Estimated by a model fitted to DFT

Calculations on the nearest-neighbour pair of Sn occupying one Ga site and one Br atom in place of a host N atom in alpha-GaN with ML-estimated HSE06 yield a binding energy for E_F pinned at the conduction band's bottom of 0.17 eV.

With ML-estimated HSE06, we obtain for a single B atom replacing Al and I on the O sublattice on neighbouring sites in alpha-Al2O3 a binding energy (positive if they attract) (Fermi level at the valence band's top) of 1.03 eV.

With ML-estimated HSE06, we obtain for Zn on Si's site next to interstitial N in 4H-SiC a pair binding energy for a Fermi level at the conduction band's bottom of -0.7 eV.

With estimated HSE06, we obtain for the F_i-Li_i pair in β-Ga2O3 a neutral binding energy of 3.7 eV.

With ML-HSE06, we obtain for an extra, interstitial F atom paired with interstitial N in hexagonal BN a binding energy with the Fermi level at mid-gap of 1.09 eV.

Calculations on N at an interstitial site next to I occupying one O site in baddeleyite-type HfO2 with ML-estimated HSE06 yield a binding energy associated with I_O(+3) + N_i(+3) → I_O–N_i(+6) of -1.27 eV.

Calculations on Sc at an In site paired with an extra, interstitial Mn atom in InGaZnO4 [P2/m] (an ordered alloy) with estimated HSE06 yield a defect-pair binding energy for Sc_In(0) + Mn_i(+1) → Sc_In–Mn_i(+1) of 0.22 eV.

With ML-predicted HSE06, we obtain for one Cl atom in an interstitial position immediately neighbouring Te on the As sublattice in CuAu-I ordered InGaAs2 (an ordered alloy) a binding energy (positive if they attract) (Te_As(+1) + Cl_i(+1) → Te_As–Cl_i(+2)) of -0.18 eV.

Calculations on an interstitial Cr atom next to a single B atom replacing C in C [Fd-3m] with ML-HSE06 yield an association energy for B_C(-1) + Cr_i(0) → B_C–Cr_i(-1) of 0.57 eV.

With surrogate HSE06, we obtain for Ga on La's site next to Si on La's site in A-type La2O3 an association energy for Ga_La(-2) + Si_La(-1) → Ga_La–Si_La(-3) of 0.44 eV.

With surrogate HSE06, we obtain for Hf replacing a Mo atom beside substitutional Al on the Mo sublattice in 2H-MoS2 [P63/mmc] a binding energy for all-neutral constituents of 0.3 eV.

With surrogate HSE06, we obtain for the Sn_Mg substitutional defect adjacent to a single Sc atom replacing Mg in B1 MgO a binding energy (positive if they attract) (Sc_Mg(0) + Sn_Mg(-1) + e⁻ → Sc_Mg–Sn_Mg(-2)) of 0.84 eV.